Predictions of a model fitted to DFT for real and hypothetical materials:

According to ML-DFT-r2SCAN, neutral V(Sn) in Lu-Fe-Sn compound LuFeSn [P-62m, #189] (Sn-rich) has a ΔEf of 2.4 eV.

According to ML-DFT-r2SCAN, Sr3Ti6Pd2O19 [P4/mbm] (at 300 K) has a kL (no isotope scattering) of 3 W/(m·K).

At the ML-r2SCAN+rVV10 level, Y2CuSe4 (yttrium copper selenide) [P2_1, #4] shows an estimated band gap of 0.0 eV.

According to ML-DFT-r2SCAN, the (110) facet of O5PSb [C2/c, #15] has an E_vac − E_VBM of 9.3 eV.

At the ML-DFT-HSE06 level, Mn(Zn) in zinc(II) sulfide (ZnS) [R3m, #160] (remark: further charges may be stable) shows a (+1/0) CTL above the VBM of 0.0 eV.

According to ML-DFT-r2SCAN, non-crystalline Ge23Sb22Te21Se34 (at.%) (remark: a learned potential made the glass) has a dielectric constant κ (static) of 27.

According to ML-DFT-r2SCAN, AsAu2In3S2Se3 [P-1, #2] has a compression modulus of 24 GPa.

At the ML-DFT-r2SCAN level, paired Ge-on-Pd and Pd-on-Ge antisites in CePd2Ge (cerium palladium germanide) [Pnma, #62] (charge: 0) shows an E_f (close antisite pair) of 1.2 eV.

At the ML-HSE06 + SOC level, Si0.71875Ge0.28125/Si0.40625Ge0.59375 on Si0.5Ge0.5(001) (remark: this method failed a lab check) shows a valence band offset Ev(Si0.71875Ge0.28125) − Ev(Si0.40625Ge0.59375) of -0.2 eV.

According to ML-DFT-HSE06, H7O2Pb3V [P1, #1] has an estimated band gap of 1.9 eV.

At the ML-DFT-HSE06 level, CoV4O8 (cobalt vanadium oxide) [P-6m2, #187] shows a high-frequency dielectric constant ε∞ of 7.5.

At the ML-DFT-r2SCAN level, a-Ga71Al5B24 (at.%) (remark: a learned potential made the glass; the modulus is about 15% above a fully relaxed glass's) shows a Young's modulus (Y) of 88 GPa.

At the ML-RPBE level, the (101) facet of Zn-Sn compound Zn3Sn4 [C2/m, #12] shows a work function Φ of 4.0 eV.

At the ML-r2SCAN+rVV10 with HSE06 band edges level, orthorhombic Cu3Ge (001) on a tetragonal Sr2TiO4 (001) substrate (remark: this method failed a lab check) shows a φBn of 0.5 eV.

According to ML-r2SCAN+D3, amorphous Ge36As27Se37 (remark: a learned potential made the glass) has a formation energy per atom of 0.0 eV atom⁻¹.

According to ML-DFT-r2SCAN, LiSb3Si2 [Cmc2_1, #36] has an elastic shear modulus of 21 GPa.

At the ML-DFT-r2SCAN level, CaBeF4 [I41/a] shows an effective mass of holes of 12 mₑ.

According to ML-r2SCAN with HSE06 band edges, a LaTe contact to O-terminated diamond (001) (remark: this method failed a lab check) has a φBn of 3.4 eV.

According to ML-DFT-r2SCAN, amorphous Al46Zn35B19 oxide (remark: a learned potential made the glass) has a dielectric constant κ (static) of 9.

At the ML-r2SCAN+rVV10 with HSE06 band edges level, tetragonal Sn (100) on a tetragonal SrS2 (112) substrate (remark: this method failed a lab check) shows a φBn of 1.4 eV.

At the ML-DFT-r2SCAN level, the Ba-Ag-Pd compound Ba5AgPd [R-3, #148] shows a bare plasma frequency ωpl of 1.6 eV.

At the ML-r2SCAN+D3 level, non-crystalline Si19As33S48 (at.%) (remark: a learned potential made the glass) shows a formation energy per atom of -0.3 eV atom⁻¹.

At the ML-DFT-r2SCAN level, a stack with a mixed oxide of lanthanum (75%) and calcium (25%) between amorphous SiO2 and amorphous HfO2 (remark: a learned potential made the glass; this method failed a lab check; the HfO2 is largely crystalline) shows a threshold voltage shift of -0.74 V.

According to ML-DFT-HSE06, Rb3Sr2NpS6 (rubidium strontium neptunium sulfide) [C2/m, #12] has an estimated band gap of 1.9 eV.

At the ML-DFT-r2SCAN level, non-crystalline BaO–B2O3 (71 mol% BaO, 29 mol% B2O3) (remark: a learned potential made the glass) shows a dielectric constant κ (static) of 12.

At the ML-r2SCAN+rVV10 level, bilayer NbRuSe4 (remark: this method failed a lab check) shows an ideal work of separation of 0.37 J m-2.

According to ML-DFT-r2SCAN, the Al host with Au solute at T = 850 K has a GB segregation free energy of -0.4 eV.

According to ML-HSE06 + SOC, the interface of AlAsSb (Sb content 6.25%) with AlGaAs (Al content 93.75%), pseudomorphic on GaAs(110) (remark: this method failed a lab check) has a conduction band offset Ec(Al0.9375Ga0.0625As) − Ec(AlAs0.9375Sb0.0625) of 0.1 eV.

According to ML-r2SCAN+rVV10, amorphous In33Se67 (remark: a learned potential made the glass) has a formation energy per atom of -0.5 eV atom⁻¹.

At the ML-r2SCAN on a learned potential's paths level, migration of the Li vacancy in lithium orthoantimonate (Li3SbO4) [I-43m, #217] (ion charge: 1, path: the easiest) shows a migration barrier of 0.4 eV.

According to ML-DFT-r2SCAN, non-crystalline SnO2–SiO2–Al2O3 (56.8 mol% SnO2, 29.5 mol% SiO2, 13.6 mol% Al2O3) (remark: a learned potential made the glass) has a dielectric constant κ (static) of 10.

According to ML-DFT-r2SCAN, the Nb-Al-V-Mo compound NbAl28V4Mo36 [P2/m, #10] has a compression modulus of 197 GPa.